AsRuSe6 (P-1) was studied in ML-r2SCAN+rVV10, where its elastic shear modulus equals 19.1 GPa.